Estimated by a model fitted to DFT

CuAu-I ordered InGaAs2 in P-4m2, Na on Ga's site next to Na on In's site, an ordered alloy
functional: ML-estimated HSE06
association energy for neutral defects (energy cost of separating the pair): 0.68 eV

wurtzite AlN, (Sb_Al + Beᵢ) complex
functional: estimated HSE06
association energy for (Sb_Al-Beᵢ) (q = -2) from Sb_Al (q = -2) + Beᵢ (q = 0) (energy cost of separating the pair): 1.51 eV

2H-WS₂ in No. 194, (Lu_W + V_W) complex
functional: surrogate HSE06
remark: shallow levels aren't counted
(3-/2-) triple acceptor level above the valence band: 1.31 eV

rock-salt TiC, diffusion of the O_Ti-V_Ti complex
functional: estimated r2SCAN
migration barrier: 5.17 eV

cubic diamond (C), (Ge_C + Nᵢ) complex
functional: surrogate HSE06
association energy for EF at the VBM (energy cost of separating the pair): 0.53 eV

hexagonal La₂O₃ in No. 164, (Be_La + Hf_La) complex
functional: ML-HSE06
association energy for (Be_La-Hf_La) (q = -2) from Be_La (q = -1) + Hf_La (q = -1) (energy cost of separating the pair): 0.51 eV

zinc-blende BAs, bromine hopping between interstitial positions, charge state +3
functional: surrogate r2SCAN
migration barrier: 2.27 eV

HfO₂ in No. 29, (C_O + Li_Hf) complex
functional: ML-predicted HSE06
association energy for (C_O-Li_Hf) (q = +1) from C_O (q = +4) + Li_Hf (q = -3) (energy cost of separating the pair): 4.39 eV

diamond cubic Si in No. 227, (As_Si + Cuᵢ) complex
functional: ML-HSE06
remark: shallow levels aren't counted
(0/+) donor level below the conduction band: 0.38 eV

zinc-blende ZnSe, (Li_Zn + Si_Zn) complex
functional: ML-predicted HSE06
association energy for EF at the VBM (energy cost of separating the pair): 0.84 eV

4H-SiC, (Ge_C + Te_Si) complex
functional: estimated HSE06
remark: shallow levels aren't counted
(0/2+) transition level above the valence band: 2.3 eV

ordered Hf₀.₅Zr₀.₅O₂ in No. 7, (P_O + V_Zr) complex, ordered arrangement of the alloy atoms
functional: surrogate HSE06
association energy for Fermi level at the host's own trapped hole's level (energy cost of separating the pair): 5.02 eV

bixbyite In2O3 in Ia-3, As on O's site next to Cu on In's site
functional: surrogate HSE06
association energy for (As_O-Cu_In) (q = +1) from As_O (q = +2) + Cu_In (q = -1) (energy cost of separating the pair): 3.98 eV

monoclinic ZrO2 in P21/c, N on O's site next to Na on Zr's site
functional: surrogate HSE06
remark: shallow levels aren't counted
(4-/2-) transition level above the valence band: 2.83 eV

2H-MoS2 in P63/mmc, F on S's site next to La on Mo's site
functional: ML-predicted HSE06
association energy for neutral defects (energy cost of separating the pair): 1.93 eV

hexagonal GaN, complex of nitrogen-site chlorine and the vanadium interstitial
functional: ML-estimated HSE06
association energy for (Cl_N-vanadiumᵢ) (q = +5) from Cl_N (q = +2) + vanadiumᵢ (q = +3) (energy cost of separating the pair): -2.36 eV